a-Cu<sub>53</sub>Si<sub>25</sub>Nb<sub>22</sub> was studied in ML-DFT (r2SCAN) (remark: a learned potential made the glass; the modulus is about 15% above a fully relaxed glass's), where its elastic modulus equals 136 GPa.